These calculated values have been blurred a little, so none is exact

* ferroelectric orthorhombic HfO2, nearest-neighbour pair of the Hf monovacancy and the Si_Hf substitutional defect: approximate HSE06 (remark: the host may rearrange around Si_Hf–v_Hf(0); v_Hf(0) can rearrange into a lower defect; the host may rearrange around v_Hf(0); v_Hf can rearrange into a lower defect) neutral binding energy 1.66 eV